Learned estimates of DFT results for real and hypothetical materials (not first-principles results).

With ML-DD-r2SCANH with spin-orbit coupling, we obtain for AlGeSiTe [P-3m1] a DD-r2SCANH minimum direct gap minus fundamental gap of 0.33 eV. With ML-DD-r2SCANH with spin-orbit coupling, we obtain for Rb3Sc(PO4)2 [Pmma] a DD-r2SCANH minimum direct gap minus fundamental gap of 0.02 eV. Calculations on MgIrUO6 [P312] with ML-DD-r2SCANH with spin-orbit coupling yield a DD-r2SCANH minimum direct gap minus fundamental gap of 0.05 eV. With ML-DD-r2SCANH with spin-orbit coupling, we obtain for ZnInGeN3 [P21] a DD-r2SCANH minimum direct gap minus fundamental gap of 0.00 eV. Calculations on Cs5CaTl2Bi3 [Cm] with ML-DD-r2SCANH with spin-orbit coupling yield a DD-r2SCANH minimum direct gap minus fundamental gap of 0.12 eV. Calculations on BeTiO3 [R3c] with ML-DD-r2SCANH with spin-orbit coupling yield a DD-r2SCANH minimum direct gap minus fundamental gap of 0.05 eV. With ML-DD-r2SCANH with spin-orbit coupling, we obtain for CsBaSnNbO6 [P63mc] a DD-r2SCANH minimum direct gap minus fundamental gap of 0.01 eV. With ML-DD-r2SCANH with spin-orbit coupling, we obtain for PbNi2O4 [Imma] a DD-r2SCANH minimum direct gap minus fundamental gap of 0.06 eV. Calculations on Cs2Ba2Te5As2 [Cc] with ML-DD-r2SCANH with spin-orbit coupling yield a DD-r2SCANH minimum direct gap minus fundamental gap of 0.04 eV. With ML-DD-r2SCANH with spin-orbit coupling, we obtain for InGa2As3 [P-4m2] a DD-r2SCANH minimum direct gap minus fundamental gap of 0.00 eV. Calculations on Bi2Se2S [R-3m] with ML-DD-r2SCANH with spin-orbit coupling yield a DD-r2SCANH minimum direct gap minus fundamental gap of 0.00 eV. With ML-DD-r2SCANH with spin-orbit coupling, we obtain for SnIrCl5 [P21] a DD-r2SCANH minimum direct gap minus fundamental gap of 0.04 eV. Calculations on AuIrI3 [P-31m] with ML-DD-r2SCANH with spin-orbit coupling yield a DD-r2SCANH minimum direct gap minus fundamental gap of 0.11 eV. Calculations on YWN3 [C2/c] with ML-DD-r2SCANH with spin-orbit coupling yield a DD-r2SCANH minimum direct gap minus fundamental gap of 0.17 eV. With ML-DD-r2SCANH with spin-orbit coupling, we obtain for K3Al2Sb3 [Cmcm] a DD-r2SCANH minimum direct gap minus fundamental gap of 0.03 eV. With ML-DD-r2SCANH with spin-orbit coupling, we obtain for Sr2HfPdO6 [Amm2] a DD-r2SCANH minimum direct gap minus fundamental gap of 0.01 eV. Calculations on AgSc2TaTe2O10 [P-1] with ML-DD-r2SCANH with spin-orbit coupling yield a DD-r2SCANH minimum direct gap minus fundamental gap of 0.07 eV. Calculations on BaMg2N2 [I4/mcm] with ML-DD-r2SCANH with spin-orbit coupling yield a DD-r2SCANH minimum direct gap minus fundamental gap of 0.06 eV. With ML-DD-r2SCANH with spin-orbit coupling, we obtain for SAsPt [Pnna] a DD-r2SCANH minimum direct gap minus fundamental gap of 0.13 eV. With ML-DD-r2SCANH with spin-orbit coupling, we obtain for Cs3Ba2CaP3 [P3m1] a DD-r2SCANH minimum direct gap minus fundamental gap of 0.08 eV. With ML-DD-r2SCANH with spin-orbit coupling, we obtain for SrMg2ZrTi2O9 [I4/mmm] a DD-r2SCANH minimum direct gap minus fundamental gap of 0.11 eV. Calculations on strontium hexaaluminate [P4/mmm] with ML-DD-r2SCANH with spin-orbit coupling yield a DD-r2SCANH minimum direct gap minus fundamental gap of 0.01 eV. With ML-DD-r2SCANH with spin-orbit coupling, we obtain for Ag2MgSiO4 [I-4] a DD-r2SCANH minimum direct gap minus fundamental gap of 0.37 eV. With ML-DD-r2SCANH with spin-orbit coupling, we obtain for Tl2Ge3AsS7 [P42mc] a DD-r2SCANH minimum direct gap minus fundamental gap of 0.07 eV. With ML-DD-r2SCANH with spin-orbit coupling, we obtain for Zn3Te2S [Cc] a DD-r2SCANH minimum direct gap minus fundamental gap of 0.00 eV. With ML-DD-r2SCANH with spin-orbit coupling, we obtain for AgMg2InSe4 [I-42m] a DD-r2SCANH minimum direct gap minus fundamental gap of 0.00 eV. Calculations on Ga3FeB4O12 [R-3] with ML-DD-r2SCANH with spin-orbit coupling yield a DD-r2SCANH minimum direct gap minus fundamental gap of 0.05 eV. Calculations on spinel MnIn2O4 with ML-DD-r2SCANH with spin-orbit coupling yield a DD-r2SCANH minimum direct gap minus fundamental gap of 0.04 eV. With ML-DD-r2SCANH with spin-orbit coupling, we obtain for K3Ba2SrBi3 [P-1] a DD-r2SCANH minimum direct gap minus fundamental gap of 0.01 eV. With ML-DD-r2SCANH with spin-orbit coupling, we obtain for CuScS2 [P-4m2] a DD-r2SCANH minimum direct gap minus fundamental gap of 0.30 eV. Calculations on SnGe4O9 [C2] with ML-DD-r2SCANH with spin-orbit coupling yield a DD-r2SCANH minimum direct gap minus fundamental gap of 0.11 eV. Calculations on KSrSnNbO6 [P63mc] with ML-DD-r2SCANH with spin-orbit coupling yield a DD-r2SCANH minimum direct gap minus fundamental gap of 0.00 eV.